These calculated values have been blurred a little, so none is exact

ferroelectric orthorhombic HfO2, Sr_Hf substitutional defect as a nearest neighbour of substitutional C on the O site by approximate HSE06 (remark: C_O–Sr_Hf(+5) has rearranged away from the named sites; C_O–Sr_Hf(+5) may not be converged; C_O–Sr_Hf(+4) has rearranged away from the named sites; C_O–Sr_Hf(+4) may not be converged) -> ε(+5/+4) − E_V 0.51 eV